Machine-learning estimates, not calculations

{"formula": "RuB2(100) on Cu2MgSiS4(010)", "xc": "estimated r²SCAN+rVV10", "remark": "this method failed a lab check: work of separation", "ideal work of separation [J/m2]": 1.31}
{"formula": "Mo(110) on La2TiO5(100)", "xc": "estimated r²SCAN+rVV10", "remark": "this method failed a lab check: work of separation", "ideal work of separation [J/m2]": 1.81}